Surrogate-model predictions

Fe migration by the vacancy mechanism in Sc2O3 (space group Ia-3) (bixbyite, on Sc's site, paired with a vacancy of Sc, charge -4) was studied in ML-predicted r2SCAN, where its migration barrier equals 2.31 eV.
Within ML-predicted HSE06, the Ru interstitial [+1] in bulk hexagonal BN is found to have a rate-limiting migration barrier of 0.6 eV.
S migration by the interstitial mechanism in GeO2 (space group P3121) (α-quartz, charge -2) was studied in ML-estimated r2SCAN, where its long-range migration barrier equals 0.46 eV.
Co_int carrying total charge +3 in LaAlO3 (space group R-3c) (rhombohedral) was studied in ML-predicted HSE06, where its long-range migration barrier equals 2.53 eV.
Within ML-predicted r2SCAN, interstitially diffusing Sb [-1] in YOF (rhombohedral) is found to have a kinetic barrier to long-range diffusion of 1.19 eV.
Within surrogate HSE06, the interstitial Fe atom in the +1 charge state in BeO (space group P63mc) (wurtzite) is found to have a migration enthalpy of 0.96 eV.
The interstitial I atom with charge -1 in Si3N4 (β-phase) was studied in estimated HSE06, where its kinetic barrier to long-range diffusion equals 0.1 eV.
Within ML-HSE06, Cu(i) with charge +2 in zinc-blende ZnS is found to have an energy barrier for diffusion (excluding formation) of 0.48 eV.
B substituting N and migrating via a N vacancy in TaN (WC-type) was studied in ML-predicted r2SCAN, where its migration barrier equals 4.53 eV.
Within ML-estimated r2SCAN, the Nb_Ga–V_Ga complex in the -1 charge state in GaAs (space group F-43m) (zinc-blende) is found to have an activation energy for migration of 2.07 eV.
Within estimated HSE06, the interstitial P atom in the +3 charge state in hexagonal La2O3 is found to have a hopping barrier for long-range diffusion of 1.85 eV.
He atom at an interstitial site in the 0 charge state in AlAs (space group F-43m) (zinc-blende) was studied in surrogate r2SCAN, where its kinetic barrier to long-range diffusion equals 0.88 eV.
Within ML-estimated HSE06, the +4 state of Si-site Sn with an adjacent Si vacancy in 3C-SiC is found to have a migration barrier of 6.72 eV.
Within ML-predicted HSE06, Co migration by the interstitial mechanism in CdTe (space group F-43m) (zinc-blende, charge 0) is found to have a migration enthalpy of 0.36 eV.
Within estimated HSE06, interstitially diffusing Re in the +1 charge state in orthorhombic Si2N2O is found to have a rate-limiting migration barrier of 0.96 eV.
Within ML-HSE06, the interstitial S atom in the 0 charge state in zinc-blende ZnSe is found to have a migration barrier of 0.75 eV.
Within ML-predicted HSE06, Ti(i)^+3 in ZnO (wurtzite) is found to have a diffusion barrier of 1.29 eV.
Tantalum hopping via vacancies in Al2O3 (space group R-3c) (corundum, on Al's site, paired with a vacancy of Al, charge -1) was studied in estimated HSE06, where its migration barrier equals 2.77 eV.
Within surrogate r2SCAN, mobile interstitial Ta [+2] in SnO2 (rutile) is found to have a kinetic barrier to long-range diffusion of 1.2 eV.
Interstitially diffusing Na [+1] in LiTaO3 (space group R3c) (rhombohedral) was studied in ML-estimated r2SCAN, where its long-range migration barrier equals 1.44 eV.
Within ML-r2SCAN, Fe(i) carrying total charge +4 in ZrO2 (space group P42/nmc) (tetragonal) is found to have a hopping barrier for long-range diffusion of 2.18 eV.
Within estimated r2SCAN, interstitial P atoms with charge +1 in MgO (rock-salt) is found to have an energy barrier for diffusion (excluding formation) of 1.35 eV.
S on the Ti site paired with a Ti vacancy in TiSi2 (space group Fddd) (C54) was studied in ML-predicted r2SCAN, where its rate-limiting migration barrier equals 3.74 eV.
Ni on the Hf site paired with a Hf vacancy, q = +2 in HfO2 (space group P21/c) (monoclinic) was studied in ML-HSE06, where its rate-limiting migration barrier equals 3.38 eV.